Machine-learning estimates, not calculations

| formula | functional | ideal work of separation (W<sub>sep</sub>) [J m-2] |
|---|---|---|
| cubic Rb<sub>2</sub>PbCl<sub>6</sub> (111) covered by cubic Rb<sub>2</sub>SnCl<sub>6</sub> (111) | ML-r2SCAN+rVV10 | 0.31 |
| tetragonal Zr<sub>5</sub>Te<sub>4</sub> (110) covered by trigonal TiSe<sub>2</sub> (0001) | ML-r2SCAN+rVV10 | 0.78 |
| orthorhombic Ru<sub>2</sub>Si (010) covered by cubic RuAl (100) | ML-r2SCAN+rVV10 | 5.23 |
| cubic Na<sub>2</sub>S (110) covered by chalcopyrite ZnSnSb<sub>2</sub> (110) | ML-r2SCAN+rVV10 | 0.84 |